Estimates, from a fitted model

Each compound, then its ML-estimated Debye temperature [K]
HoSe$_2$ (holmium selenide) (No. 227) 230
Y0.98Nd0.02VO4 470
LiV$_2$O$_6$ (lithium vanadium oxide) (No. 227) 430
Ni$_{12}$BPd$_{12}$C$_2$ 320
DyGaCl (dysprosium gallium chloride) 240
CaPd$_2$S$_2$ (calcium palladium sulfide) 270
In$_4$Rh$_7$As$_6$ (indium rhodium arsenide) 280
Rb2Li14Zr3O14 590